Output of a DFT surrogate for possibly hypothetical materials (not simulated directly).

Calculations on OsAlSrO6(0001) surface [P312] (from the bulk band edges) with ML-HSE06 yield an ionisation energy of 4.1 eV. With ML-r²SCAN+U, we obtain for CaFe2P4O14(010) surface [P-1] (from the bulk band edges) an ionisation energy of 8.3 eV. Calculations on CuZr2O10V2(10-2) surface [P21/c] (from the bulk band edges) with ML-HSE06 yield an ionisation energy of 8.4 eV. Calculations on the (100) surface of FeIn2GaO6 [Pmma] (from the bulk band edges) with ML-HSE06 yield an ionisation energy of 7.4 eV. Calculations on the (010) surface of Mg2ZnS3 [Fdd2] (from the bulk band edges) with ML-HSE06 yield an ionisation energy of 7.1 eV. Calculations on TiHoLaO5(201) surface [C2/c] (from the bulk band edges) with ML-HSE06 (remark: 4f levels left out) yield an ionisation energy of 7.0 eV. With ML-HSE06, we obtain for Y2O9S2(100) surface [C2/m] (from the bulk band edges) an ionisation energy of 8.8 eV. Calculations on Zr2MnCl6(0001) surface [P-3m1] (from the bulk band edges) with ML-HSE06 yield an ionisation energy of 4.6 eV.